Estimated by a model fitted to DFT

ML-predicted r²SCAN+rVV10 predicts that Fm-3m SrF2(110) on P-6m2 InSe(0001) has a work of separation W_sep of 0.23 J/m2.
ML-predicted r²SCAN+rVV10 gives 1T-PtTe2(0001) with a hexagonal technetium(0001) overlayer a work of separation W_sep of 1.98 J/m2.
ML-predicted r²SCAN+rVV10 gives zirconium(0001) on a Ta-terminated ε-Fe2N-type ditantalum nitride (0001) substrate (remark: this method has passed no lab check, and failed one on pairs that react) a work of separation W_sep of 4.51 J/m2.
ML-predicted r²SCAN+rVV10 gives tetragonal rubidium tetrafluoroaluminate (100) with an orthorhombic scandium monogermanide (001) overlayer (remark: this method failed a lab check: work of separation) a work of separation W_sep of 0.78 J/m2.
ML-predicted r²SCAN+rVV10 gives hexagonal indium nitride (10-10) with an orthorhombic Bi2GeO5(100) overlayer a work of separation W_sep of 1.9 J/m2.
ML-predicted r²SCAN+rVV10 gives hexagonal molybdenum diselenide (0001) with a face-centered cubic palladium(110) overlayer (remark: this method failed a lab check: work of separation) a work of separation W_sep of 1.48 J/m2.
ML-predicted r²SCAN+rVV10 gives hexagonal tantalum disilicide (0001) with a cubic Pd3Sn(111) overlayer a work of separation W_sep of 3.48 J/m2.
ML-predicted r²SCAN+rVV10 predicts that hexagonal LaGa2(10-11) with a CrB-type tantalum monoboride (001) overlayer has a work of separation W_sep of 2.77 J/m2.
ML-predicted r²SCAN+rVV10 predicts that Fm-3m K2Se(111) on P63mc BeO(0001)B has a work of separation W_sep of 1.28 J/m2.
ML-predicted r²SCAN+rVV10 gives rhodium(001) on a N-terminated antiperovskite-type Ti3AlN(111) substrate (remark: this method has passed no lab check, and failed one on pairs that react) a work of separation W_sep of 4.65 J/m2.
ML-predicted r²SCAN+rVV10 gives cubic cesium hexachlorostannate (111) with a cubic beryllium selenide (111)A overlayer a work of separation W_sep of 0.42 J/m2.
ML-predicted r²SCAN+rVV10 gives rhombohedral KDyS2(10-14) with a tetragonal Cu2CdSiTe4(110) overlayer a work of separation W_sep of 0.47 J/m2.
ML-predicted r²SCAN+rVV10 predicts that hexagonal cobalt(0001) with an anti-ThCr2Si2-type Gd2BiO2(101) overlayer has a work of separation W_sep of 1.82 J/m2.
ML-predicted r²SCAN+rVV10 gives cadmium(0001) on a fluorite-type ceria(110) substrate (remark: this method failed a lab check: a work of adhesion's change between two substrates) a work of separation W_sep of 0.91 J/m2.
ML-predicted r²SCAN+rVV10 predicts that hexagonal niobium diboride (10-11) with a body-centered cubic lithium(100) overlayer has a work of separation W_sep of 2.15 J/m2.
ML-predicted r²SCAN+rVV10 predicts that CsCl-type TbMg(111) with a B2 HoHg(110) overlayer has a work of separation W_sep of 2.14 J/m2.